Calculated results with some random noise added

Within approximate DFT (r2SCAN), Alᵢ migration in zinc-blende boron nitride (F4̄3m) (q=+1) (remark: At the highest saddle the closed shell isn't the lowest electronic state) is found to have a migration barrier (in all three dimensions) of 3.85 eV.